Estimated by a model fitted to DFT

zircon, ZrSiO4, C on Zr's site next to interstitial Be
functional: surrogate HSE06
neutral complex dissociation energy: 4.87 eV

zinc-blende GaAs (F-43m), Fe on the Ga site next to N substituting for As
functional: ML-predicted HSE06
remark: shallow levels aren't counted
0/-1 charge-state transition energy above the VBM: 0.37 eV

diamond, complex of one Mg atom in place of a host C atom and Ni at an interstitial site at nearest-neighbour separation
functional: estimated HSE06
binding energy (positive if they attract) (Mg_C(-2) + Ni_i(0) → Mg_C–Ni_i(-2)): 1.58 eV

2H-WSe2, substitutional Zn on the W site directly beside one Si atom in place of a host W atom
functional: surrogate HSE06
stabilization energy of the pair in Si_W(-1) + Zn_W(-1) → Si_W–Zn_W(-2): 0.29 eV

theta-Al2O3, B on Al's site next to interstitial Li
functional: ML-HSE06
charge-neutral pair binding energy: 0.85 eV

tetragonal SrTiO3, nitrogen in place of one oxygen atom beside an Ag_Ti substitution
functional: estimated HSE06
reaction energy gain for Ag_Ti(-1) + N_O(+5) → Ag_Ti–N_O(+4): 1.43 eV

ZrO2 (P21/c), Al_Zr with a neighbouring V_Zr in the -5 charge state, monoclinic
functional: ML-predicted HSE06
migration enthalpy: 2.25 eV

polar orthorhombic HfO2, nearest-neighbour configuration of a single Mg atom replacing Hf and I occupying one O site
functional: ML-HSE06
remark: shallow levels aren't counted
CBM-referenced depth of ε(+4/+3): 5.71 eV